compound	symmetry	functional	imaginary part of the interband dielectric function at 5 eV
LaCu3Pt7Rh6	R-3m	ML-r2SCAN	6.04
HfIrGa6	P4/mmm	ML-r2SCAN	10.2
Pt8Cu2Sn	C2/m	ML-r2SCAN	5.85
Gd2CuGe2	C2/c	ML-r2SCAN	9.8
La7ZnP2	P4/mbm	ML-r2SCAN	6.30
In3Sn3C8	R-3m	ML-r²SCAN+rVV10	7.85
Y6Al5In	P321	ML-r2SCAN	4.85
Pd3Li	Cmcm	ML-r2SCAN	4.97
La6Sn14PdRh3	P-6m2	ML-r2SCAN	8.30
AgPr2Se4	Fd-3m	ML-r2SCAN	6.69
ordered Ge0.5Si0.5Se	Pmmm	ML-r²SCAN+rVV10	6.93
Ag2Fe16Ga	R3m	ML-r2SCAN	5.93
SrPd2SnAl	P4/nmm	ML-r2SCAN	5.56
LaFe2As2	I4/mmm	ML-r2SCAN	9.9
MgPtSn2	R-3m	ML-r2SCAN	6.37
NaPd2Ag	P4/mmm	ML-r2SCAN	4.09